# Neural-network predictions

formula, symmetry, system, theory, remark, result
In15RhSi16, C2, -, ML-r2SCAN, -, shear modulus 31.3 GPa
"a-SiO2/(Cs,Rb)Ox/a-HfO2 (Cs:Rb = 75:25 in the interlayer)", -, -, ML-r2SCAN, a learned potential made the glass; this method failed a lab check; the HfO2 is largely crystalline, threshold shift -2.193 V
Pn-3m SiC2N4(110) on Pnma BeAl2O4(100), -, -, ML-r2SCAN+rVV10 with HSE06 band edges, -, valence offset (film less substrate) -0.01 eV
Ti4AlB4, Immm, (100) surface, ML-r2SCAN, -, work function 4.01 eV
Rb6MoWS8, Pnma, (011) surface, ML-r2SCAN, -, ionization potential 3.35 eV
"β-Al0.5In0.5GaO3–β-Al1.5In0.25Ga0.25O3 heterointerface, (010) orientation, at the in-plane lattice constant of β-Al1.25In0.25Ga0.5O3", -, -, an ML model of a dielectric-dependent hybrid with spin–orbit coupling, this method failed a lab check, hole barrier from the first layer into the second 0.46 eV
PdMg4O5, P-1, -, ML-r2SCAN+U, -, formation energy -2.50 eV/atom
Mg2ZrHfRe4Os4(0001) surface, P3m1, -, ML-r2SCAN, -, surface energy 2.25 J/m2
amorphous Ge70Y24Ti6 oxide, -, -, an ML model of a learned potential, -, density 3.96 g/cm³
orthorhombic Mo2C(101) on a rhombohedral Cs2O(0001) substrate, -, -, ML-r2SCAN+rVV10 with HSE06 band edges, this method failed a lab check, electron barrier 1.58 eV
amorphous Zn61Ge26Ti13 oxide, -, -, ML-r2SCAN+rVV10, a learned potential made the glass, density 5.01 g/cm³
Zr3TiN4, Cmmm, (130) surface, ML-r2SCAN, -, surface energy 1.54 J/m2